Estimated by a model fitted to DFT

| formula | symmetry | case | method | result |
|---|---|---|---|---|
| theta-aluminium oxide | - | pair made of a Si-on-Al substitution and Mn in an interstitial position | surrogate HSE06 hybrid DFT | binding energy (positive if they attract) (between neutral defects) 1.06 eV |
| germanium-I | - | pair made of a substitutional Sn dopant and F in an interstitial position | estimated HSE06 hybrid DFT | binding energy (positive if they attract) (Sn_Ge(0) + F_i(-1) → Sn_Ge–F_i(-1)) -0.01 eV |
| cubic yttrium(III) oxide | - | pair made of an O-site vacancy and Ni in an interstitial position | ML-predicted HSE06 hybrid DFT | binding energy (positive if they attract) (v_O(0) + Ni_i(-1) → v_O–Ni_i(-1)) 0.96 eV |
| tetragonal strontium titanium oxide | - | pair made of a Fe-on-Sr substitution and a Mg-on-Sr substitution | surrogate HSE06 hybrid DFT | binding energy (positive if they attract) (Fe_Sr(-1) + Mg_Sr(0) → Fe_Sr–Mg_Sr(-1)) -0.06 eV |
| cubic Sc2O3 | Ia-3 | Al on Sc's site next to Ti on Sc's site | surrogate HSE06 hybrid DFT | binding energy (positive if they attract) (Al_Sc(0) + Ti_Sc(0) → Al_Sc–Ti_Sc(0)) 0.07 eV |
| 3C-SiC | F-43m | Ba on Si's site next to interstitial Li | ML-estimated HSE06 hybrid DFT | binding energy (positive if they attract) (Ba_Si(-1) + Li_i(+1) → Ba_Si–Li_i(0)) 1.31 eV |
| wurtzite zinc(II) oxide | - | pair made of a N-on-O substitution and C in an interstitial position | ML-estimated HSE06 hybrid DFT | binding energy (positive if they attract) (N_O(0) + C_i(+1) → N_O–C_i(+1)) 2.47 eV |
| rutile SnO2 | P42/mnm | Ge on Sn's site next to In on Sn's site | surrogate HSE06 hybrid DFT | binding energy (positive if they attract) (Ge_Sn(0) + In_Sn(-1) → Ge_Sn–In_Sn(-1)) 0.07 eV |